Estimated by a model fitted to DFT

Compound  Space group  System  Functional  Result
o-hafnium oxide  Pca21  Na_i-Br_O associate  surrogate HSE06 hybrid DFT  Eb (energy released on pairing) for (Br_O-Na_i)²⁻ from Br_O⁻ + Na_i⁻ 0.62 eV
4H-silicon carbide  -  F_C-Cl_C associate  ML-HSE06 hybrid DFT  Eb (energy released on pairing) for Fermi level at the conduction band minimum 1.69 eV
diamond cubic silicon  -  F_i-Co_Si associate  estimated HSE06 hybrid DFT  Eb (energy released on pairing) for (Co_Si-F_i)⁺ from Co_Si⁰ + F_i⁺ 0.57 eV
α-germanium  -  Mn_i-F_Ge associate  ML-estimated HSE06 hybrid DFT  Eb (energy released on pairing) for Fermi level at the conduction band minimum 1.88 eV
molybdenite (molybdenum disulfide)  P63/mmc  Mg_Mo-Ga_Mo associate  ML-predicted HSE06 hybrid DFT  Eb (energy released on pairing) for (Ga_Mo-Mg_Mo)²⁻ from Ga_Mo⁻ + Mg_Mo⁻ 0.55 eV
h-boron nitride  P63/mmc  Re_B-F_N associate  ML-estimated HSE06 hybrid DFT  Eb (energy released on pairing) for (F_N-Re_B)²⁻ from F_N⁻ + Re_B⁻ 3.79 eV